# Machine-learning estimates for known or invented materials (not first-principles results)

## C15 MgCu$_{2}$(100)/antifluorite Na$_{2}$O(110) interface
ML-r²SCAN+rVV10 results
remark: this method failed a lab check
W$_{sep}$: 1.4 J m⁻²